Estimates, from a fitted model

# ML-estimated enthalpy of formation [eV/atom]; ML-estimated Debye characteristic temperature [kelvin]
S2Ca (space group P63/mmc) is -1.65 370
LuMg2 is -0.09 270
Cd2NiI6 is -0.52 120
Dy2Gd3Cl3O6 is -3.56 320
Co4Zr2Si is -0.59 420
GdHO2 (space group Pnma) is -2.83 380
Nb4Sb3 is -0.35 280
InNO2 is -0.91 320
NbMo7 is -0.06 440
V2Pd is -0.15 370
KErCl4 is -2.51 180
Ba2Sb15O32 is -1.76 370
OsPb2 is 0.27 160
Cr2O7 is -1.39 230
AsTe2 is -0.01 170
CaPtO2 is -1.94 340
Rb2Si is -0.08 150
ScSb3O7 is -2.09 390
SbS is -0.27 200
sulfur dichloride (space group P42/mbc) is -0.26 150
I4O is -0.15 110
TmRu2 is -0.34 250
MoNi2S5 is -0.54 270
Rb6Y4O9 is -2.78 330